{"formula": "WSeS", "sg": "#164", "case": "interstitial H atom", "xc": "ML-DFT-HSE06", "remark": "further charges may be stable", "charge-state transition level (+/0) under the CBM [eV]": 0.26}
{"formula": "CaMoN2", "sg": "P63/mmc", "case": "V on Ca's site", "xc": "ML-r²SCAN with HSE06 band edges", "remark": "further charges may be stable", "charge-state transition level (+/0) under the CBM [eV]": 0.49}